These calculated values have been blurred a little, so none is exact

## bixbyite In₂O₃ (Ia-3), defect pair of a gallium substitutional on indium and a hafnium substitutional on indium
approximate HSE results
association energy (> 0 is attractive) for neutral pair from neutral constituents: 0.54 eV

## C-type Y₂O₃, defect pair of a germanium substitutional on yttrium and the hydrogen interstitial
approximate HSE results
association energy (> 0 is attractive) for Ge_{Y}• + Hᵢ′ ⇌ (Ge_{Y}-Hᵢ)×: 0.48 eV

## wurtzite GaN, defect pair of an arsenic substitutional on nitrogen and a manganese substitutional on gallium
approximate HSE results
association energy (> 0 is attractive) for As_{N}× + Mn_{Ga}× ⇌ (As_{N}-Mn_{Ga})×: 1.15 eV

## InGaZnO₄ (P2/m), defect pair of an aluminum substitutional on gallium and a tin substitutional on indium, ordered alloy
approximate HSE results
association energy (> 0 is attractive) for Fermi level at the conduction band minimum: -0.21 eV

## monoclinic HfO2 (P21/c), La on Hf's site next to interstitial Li
approximate HSE results
remark: the host may rearrange around La_Hf(+1)
association energy (> 0 is attractive) for La_{Hf}• + Liᵢ• ⇌ (La_{Hf}-Liᵢ)••: 0.12 eV

## tungstenite (WS₂) (P6₃/mmc), defect pair of a sulfur vacancy and the hydrogen interstitial
approximate HSE results
association energy (> 0 is attractive) for V_{S}′ + Hᵢ× ⇌ (V_{S}-Hᵢ)′: 2.08 eV

## zinc-blende GaAs, defect pair of a nitrogen substitutional on arsenic and a nitrogen substitutional on arsenic
approximate HSE results
association energy (> 0 is attractive) for N_{As}× + N_{As}× ⇌ (N_{As}-N_{As})×: -0.31 eV

## 4H-SiC (P6₃mc), defect pair of an arsenic substitutional on silicon and a chlorine substitutional on carbon
approximate HSE results
association energy (> 0 is attractive) for As_{Si}• + Cl_{C}′ + e⁻ ⇌ (As_{Si}-Cl_{C})′: 1.81 eV

## zinc-blende GaSb, defect pair of a gallium vacancy and an antimony vacancy
approximate HSE results
remark: v_Sb can rearrange into a lower defect
association energy (> 0 is attractive) for V_{Ga}′ + V_{Sb}• ⇌ (V_{Ga}-V_{Sb})×: 1.81 eV

## zinc-blende CdTe (F-43m), defect pair of a phosphorus substitutional on tellurium and a phosphorus substitutional on tellurium
approximate HSE results
remark: the host may rearrange around P_Te(+1)
association energy (> 0 is attractive) for P_{Te}• + P_{Te}• ⇌ (P_{Te}-P_{Te})••: 0.5 eV

## Si-I, defect pair of a substitutional zinc atom and the oxygen interstitial
approximate HSE results
association energy (> 0 is attractive) for neutral pair from neutral constituents: 1.2 eV

## corundum (Al₂O₃), defect pair of an yttrium substitutional on aluminum and an aluminum vacancy
approximate HSE results
remark: Y_Al–v_Al can rearrange into a lower defect; v_Al can rearrange into a lower defect
association energy (> 0 is attractive) for neutral pair from neutral constituents: 1.24 eV